| Formula | Space group | Functional | Bulk modulus [GPa] |
|---|---|---|---|
| Au<sub>6</sub>Ag<sub>13</sub>Sc<sub>10</sub>Mg<sub>5</sub> | P2<sub>1</sub>/m | ML-DFT-r2SCAN | 90 |
| InPbSnNaSe<sub>4</sub> | Imma | ML-DFT-r2SCAN | 49 |
| Pt<sub>4</sub>GeSi<sub>3</sub> | P321 | ML-DFT-r2SCAN | 181 |
| Cu<sub>4</sub>SrSi<sub>2</sub> | I4/mcm | ML-DFT-r2SCAN | 105 |
| HfRuRh2B | P4/mmm | ML-DFT-PBEsol | 255 |
| Ag<sub>2</sub>Cu<sub>3</sub>Ca | P6/mmm | ML-DFT-r2SCAN | 90 |
| K2Al2P2O7 | P-3m1 | ML-DFT-r2SCAN | 61 |
| Zn2Fe2Co4Pt4N3 | Amm2 | ML-DFT-r2SCAN | 207 |